These calculated values have been blurred a little, so none is exact.

The approximate r²SCAN functional places the impurity transfer energy from bulk GaAs to bulk Al0.25Ga0.75As for N_As at the Al0.25Ga0.75As/GaAs(001) interface (1.56×10¹⁴ per cm²) at -0.30 eV.
Applied to SnS on MoTe2, approximate r2SCAN+rVV10 with HSE06 band edges gives the CBO (SnS relative to MoTe2) as 0.74 eV.
For the lowest energy found at a separation of 3.53 Å relative to the nearest-neighbor pair (charge state +1) for S on O's site next to Sn on Ga's site in β-Ga2O3 (C2/m), the approximate r²SCAN value is about 0.03 eV.
At the approximate r²SCAN level, the energy difference ΔE (N site in the bulk-like region of AlN minus main interfacial site) for P_N at the AlN/GaN(0001) interface (2.85×10¹⁴ per cm²) is 1.52 eV.
The approximate HSE result for the relative energy when substituting for Si in the bulk-like region of Si (main interface site = 0) of an interfacial Pb_Ge or Pb_Si defect in the Si0.5Ge0.5/Si(111) heterostructure (1.95×10¹⁴ per cm²) (remark: the alloy is an ordered stand-in) is about 0.0 eV.
Evaluating the work of separation for the HfO2(110) (polar orthorhombic hafnia type)–CuZn(110) interface (remark: this method failed a lab check: a work of adhesion's change between two substrates) with approximate r2SCAN+rVV10 gives about 1.12 J m-2.
Applied to Cd substituting for Al, Ga or In at the In0.5Al0.5As/In0.5Ga0.5As(001) interface (0.72×10¹⁴ per cm²), approximate r²SCAN gives the E(solute at interface) − E(solute in bulk In0.5Ga0.5As) as 0.05 eV.
For the In-Zr pair (In(Hf)–Zr(Hf)) in monoclinic hafnium(IV) oxide, we find the approximate HSE complex binding energy (In(Hf)⁻¹ + Zr(Hf)⁰ -> (In(Hf)–Zr(Hf))⁻¹, energy released on pairing) to be -0.04 eV.
Our approximate PBE0 estimate of the metastable (-2/-3) triple acceptor level above the valence band for the Al-Ba pair (Al(Hf)–Ba(Hf)) in monoclinic hafnium(IV) oxide is 2.92 eV.
The approximate r²SCAN functional places the VBO (Ge relative to Si) for the interface between Ge and the Si(001) substrate at about 1.0 eV.
Property: 3D migration energy barrier Em; system: Al migration by the vacancy mechanism in CdTe (F-43m, zinc-blende, on Cd's site, paired with a vacancy of Cd, charge -1); approximate HSE value: 1.8 eV.
The short answer is that the approximate HSE06 + spin-orbit coupling VBO (Si0.28125Ge0.71875 relative to Ge) for the Si1−xGex (x = 0.71875)/Ge heterojunction, coherently strained to (001)-oriented Ge is about -0.26 eV.
Based on approximate HSE06 + spin-orbit coupling, the CBO (In0.625Al0.375As0.25P0.75 relative to GaAs) for the GaAs/In0.625Al0.375As0.25P0.75 heterojunction, coherently strained to (001)-oriented GaAs is estimated at about 0.0 eV.
Based on approximate HSE06 + spin-orbit coupling, the VBO (AlAs0.4375Sb0.5625 relative to Al0.8125Ga0.1875As0.375Sb0.625) for the AlAs1−xSbx (x = 0.5625)/Al0.8125Ga0.1875As0.375Sb0.625 heterojunction, coherently strained to (001)-oriented InP is estimated at about -0.2 eV.
